Neural-network predictions:

ML-HSEsol run on tetragonal Cu₂GaBS₄ (space group I-4) finished: optical dielectric constant = 6.63